Estimated by a model fitted to DFT

When Pnma Cr3C2(100) on Cmcm HfGe2(010) is calculated with ML-r2SCAN+rVV10, the interfacial work of separation is 3.94 J/m2.
We ran ML-r2SCAN+rVV10 on the ScB₂(101̄1)–Al(001) interface (remark: this method has passed no lab check, and failed one on pairs that react) and found that its interfacial work of separation is 2.52 J/m2.
When tetragonal SnO₂(100) with an orthorhombic ZrGeTe₄(010) overlayer is calculated with ML-r2SCAN+rVV10, the interfacial work of separation is 0.24 J/m2.
When orthorhombic SiSe₂(010) with a cubic ScSe(100) overlayer is calculated with ML-r2SCAN+rVV10 (remark: this method failed a lab check: work of separation), the interfacial work of separation is 0.37 J/m2.